# Machine-learning estimates (not first-principles results)

ML-r2SCAN+rVV10 run on TaSi2SbPbO10 (P2_12_12) finished: bulk modulus = 103 GPa